These calculated values have been blurred a little, so none is exact.

For the (O_N–Va_N) defect complex in aluminium nitride (AlN) (remark: O_N–v_N(+4) may not be converged), the metastable transition level (4+/3+) above E_v at the approximate HSE06 level of theory is 0.69 eV.
The value we adopt for the approximate HSE06 metastable triple donor level (3+/2+) above E_v of the (S_O–Si_Hf) defect complex in monoclinic hafnium(IV) oxide (remark: a level of S_O–Si_Hf may be missing) is 0.79 eV.
Within approximate HSE06, the metastable triple donor level (3+/2+) above E_v for the (P_N–N_i) defect complex in gallium mononitride (GaN) (remark: P_N–N_i(+3) has rearranged away from the named sites) comes to 1.91 eV.
In the approximate r2SCAN description of the (Mg_Hf–Li_i) defect complex in baddeleyite-type hafnium(IV) oxide, the metastable acceptor ionization energy (0/1-) is about 0.5 eV.
The value we adopt for the approximate HSE06 metastable triple donor level (3+/2+) above E_v of the (Cl_O–Si_Zr) defect complex in monoclinic zirconium(IV) oxide (remark: the host may rearrange around Cl_O–Si_Zr(+3)) is 1.3 eV.
According to approximate HSE06, the metastable transition level (6+/5+) above E_v for C on O's site next to Cl on O's site in monoclinic ZrO2 (P21/c) (remark: a level of C_O–Cl_O may be missing) equals about 2.39 eV.
